Neural-network predictions for real and hypothetical materials (not calculations).

## 42.4ZnO-21.2Al₂O₃-19.4SnO₂-17WO₃ glass (mol%)
ML-r2SCAN results
remark: a learned potential made the glass
static dielectric constant: 12.0

## amorphous Si0.77B0.13La0.1O1.75N0.09
ML-r2SCAN results
remark: a learned potential made the glass
static dielectric constant: 5.51

## 54.3La₂O₃-27.6SiO₂-10.3Y₂O₃-7.8Al₂O₃ glass (mol%)
ML-r2SCAN results
remark: a learned potential made the glass
static dielectric constant: 20.1

## amorphous In72Ga18Sn10 oxide
ML-r2SCAN results
remark: a learned potential made the glass
static dielectric constant: 15.4

## 53.4PbO-33ZnO-13.6In₂O₃ glass (mol%)
ML-r2SCAN results
remark: a learned potential made the glass
static dielectric constant: 17.7

## amorphous Zn63Zr21Si16 oxide
ML-r2SCAN results
remark: a learned potential made the glass
static dielectric constant: 13.7

## amorphous Sn24As42Se34
ML-r2SCAN results
remark: a learned potential made the glass
static dielectric constant: 23.2

## 47.6Al₂O₃-42.9B₂O₃-9.5BaO glass (mol%)
ML-r2SCAN results
remark: a learned potential made the glass
static dielectric constant: 6.40